Values estimated by a neural network for real and hypothetical materials (not first-principles results)

ML-r²SCAN+rVV10 with HSE06 band edges gives Na on Te's site in CdBeTe2 in Pmn21 (in the growth that favours it most) (remark: further charges may be stable) a formation energy with Fermi level in mid gap of 1.82 eV. ML-r²SCAN with HSE06 band edges gives interstitial La in La2W4O15 in Cmc21 (in the growth that favours it most) (remark: further charges may be stable) a formation energy with Fermi level in mid gap of -1.81 eV. ML-r²SCAN with HSE06 band edges gives a N-for-S substitution (NS) in AgHg2AlS4 in I-42m (growth conditions most conducive to defect formation) (remark: further charges may be stable) a formation energy with Fermi level in mid gap of 3.53 eV. an ML model of the study of a defect (r²SCAN+rVV10, against HSE06's band edges) gives F on O's site in PtO2 in P-3m1 (remark: further charges may be stable) a defect's formation energy in mid-gap, under the growth that favours it of 1.29 eV. an ML model of the study of a defect (r²SCAN, against HSE06's band edges, with one trapped carrier's self-interaction removed) predicts that an interstitial As atom (As(i)) in Zr3AlPSe3O7 in R-3m (remark: further charges may be stable) has a defect's formation energy in mid-gap, under the growth that favours it of 3.12 eV. ML-r²SCAN+rVV10 with HSE06 band edges predicts that a Se-on-Zn antisite defect (SeZn) in ZnCd2Se3 in Cc (growth conditions most conducive to defect formation) (remark: further charges may be stable) has a formation energy with Fermi level in mid gap of 1.69 eV. ML-r²SCAN+rVV10 with HSE06 band edges predicts that the S self-interstitial (S(i)) in CuInS2 (copper indium sulfide) in R3m (growth conditions most conducive to defect formation) (remark: further charges may be stable) has a formation energy with Fermi level in mid gap of 1.74 eV. an ML model of the study of a defect (r²SCAN, against HSE06's band edges) gives a Na-for-Cd substitution (NaCd) in Cd3BeS4 in I-42m (remark: further charges may be stable) a defect's formation energy in mid-gap, under the growth that favours it of 0.44 eV. ML-r²SCAN with HSE06 band edges predicts that Hf on Sc's site in Sc2O3 in Ia-3 (in the growth that favours it most) (remark: further charges may be stable) has a formation energy with Fermi level in mid gap of -1.71 eV. ML-r²SCAN with HSE06 band edges predicts that Ge on Sn's site in BeSnAs2 in I-42d (in the growth that favours it most) (remark: further charges may be stable) has a formation energy with Fermi level in mid gap of 0.06 eV. ML-r²SCAN+rVV10 with HSE06 band edges gives an O-for-Sb substitution (OSb) in Sb2Se3 (antimony triselenide) in Pnma (growth conditions most conducive to defect formation) (remark: further charges may be stable) a formation energy with Fermi level in mid gap of 1.04 eV. an ML model of the study of a defect (r²SCAN+rVV10, against HSE06's band edges) gives an interstitial Fe atom (Fe(i)) in GeSi8C9 in P63cm (remark: further charges may be stable) a defect's formation energy in mid-gap, under the growth that favours it of 5.29 eV. ML-r²SCAN+rVV10 with HSE06 band edges gives a missing Zn atom (VZn) in ZnSe2 (zinc diselenide) in P1 (growth conditions most conducive to defect formation) (remark: further charges may be stable) a formation energy with Fermi level in mid gap of 0.29 eV. an ML model of the study of a defect (r²SCAN, against HSE06's band edges) predicts that a C-for-N substitution (CN) in ordered In0.5Al0.5N in Pna21 (remark: further charges may be stable) has a defect's formation energy in mid-gap, under the growth that favours it of 3.90 eV. ML-r²SCAN with HSE06 band edges predicts that O vacancy in SrGe4O9 in C2 (in the growth that favours it most) (remark: further charges may be stable) has a formation energy with Fermi level in mid gap of 0.28 eV. ML-r²SCAN+rVV10 with HSE06 band edges gives Mg on Na's site in Na2AuSb in Cmcm (in the growth that favours it most) (remark: further charges may be stable) a formation energy with Fermi level in mid gap of 0.44 eV. ML-r²SCAN+rVV10 with HSE06 band edges gives the Ra self-interstitial (Ra(i)) in RaLu2Se4 in Pnma (growth conditions most conducive to defect formation) (remark: further charges may be stable) a formation energy with Fermi level in mid gap of 3.61 eV. ML-r²SCAN with HSE06 band edges predicts that a Si-for-C substitution (SiC) in KAgCO3 (potassium silver carbonate) in Pcca (growth conditions most conducive to defect formation) (remark: further charges may be stable) has a formation energy with Fermi level in mid gap of 2.42 eV. ML-r²SCAN with HSE06 band edges gives a C-for-O substitution (CO) in CaGeSiO5 in C2/c (growth conditions most conducive to defect formation) (remark: further charges may be stable) a formation energy with Fermi level in mid gap of 5.00 eV. ML-r²SCAN with HSE06 band edges gives an interstitial Na atom (Na(i)) in ThZr3S8 in P-3m1 (growth conditions most conducive to defect formation) (remark: further charges may be stable) a formation energy with Fermi level in mid gap of -0.59 eV. ML-r²SCAN with HSE06 band edges predicts that a missing Si atom (VSi) in CaLu2SiO6 in R3 (growth conditions most conducive to defect formation) (remark: further charges may be stable) has a formation energy with Fermi level in mid gap of 1.14 eV. ML-r²SCAN with HSE06 band edges predicts that a La-for-Sc substitution (LaSc) in Sc2Se3 (scandium(III) selenide) in C2/m (growth conditions most conducive to defect formation) (remark: further charges may be stable) has a formation energy with Fermi level in mid gap of 1.08 eV. an ML model of the study of a defect (r²SCAN+rVV10, against HSE06's band edges) predicts that Cu on Zn's site in CdZn4Te5 in P3m1 (remark: further charges may be stable) has a defect's formation energy in mid-gap, under the growth that favours it of -0.26 eV. ML-r²SCAN with HSE06 band edges predicts that a missing Ga atom (VGa) in GaSi3C3N in Amm2 (growth conditions most conducive to defect formation) (remark: further charges may be stable) has a formation energy with Fermi level in mid gap of 5.77 eV. ML-r²SCAN with HSE06 band edges gives Cu on Sr's site in Sr4CaNiO6 in P-3m1 (in the growth that favours it most) (remark: further charges may be stable) a formation energy with Fermi level in mid gap of 1.06 eV. ML-r²SCAN with HSE06 band edges predicts that a N-for-S substitution (NS) in Cu2CdGeS4 (copper cadmium germanium sulfide) in Pmn21 (growth conditions most conducive to defect formation) (remark: further charges may be stable) has a formation energy with Fermi level in mid gap of 2.45 eV. an ML model of the study of a defect (r²SCAN, against HSE06's band edges) predicts that an interstitial H atom (H(i)) in Ca2Bi2O5 in P-1 (remark: further charges may be stable) has a defect's formation energy in mid-gap, under the growth that favours it of 0.21 eV. ML-r²SCAN+rVV10 with HSE06 band edges predicts that the S self-interstitial (S(i)) in Ga2S3 (gallium(III) sulfide) in R-3c (growth conditions most conducive to defect formation) (remark: further charges may be stable) has a formation energy with Fermi level in mid gap of 1.82 eV. an ML model of the study of a defect (r²SCAN, against HSE06's band edges) predicts that a N-for-O substitution (NO) in AgTeO3 in P21/m (remark: further charges may be stable) has a defect's formation energy in mid-gap, under the growth that favours it of 3.92 eV. ML-r²SCAN with HSE06 band edges predicts that N on Se's site in CuGaSe2 in I-42d (in the growth that favours it most) (remark: further charges may be stable) has a formation energy with Fermi level in mid gap of 1.86 eV. ML-r²SCAN+rVV10 with HSE06 band edges predicts that a missing Te atom (VTe) in BaRa7Te8Se14 in Pm (growth conditions most conducive to defect formation) (remark: further charges may be stable) has a formation energy with Fermi level in mid gap of 0.39 eV. ML-r²SCAN with HSE06 band edges gives P on Sn's site in Cu2CdSnSe2S2 in Fmm2 (in the growth that favours it most) (remark: further charges may be stable) a formation energy with Fermi level in mid gap of 0.92 eV.